Estimated by a model fitted to DFT

compound, case, method, binding energy for (V_N-Ni_i)⁰ formed from V_N⁰ + Ni_i⁰ (energy released on pairing) [eV]
wurtzite GaN, Ni–vacancy defect pair (Ni_i–V_N), ML-HSE, 1.54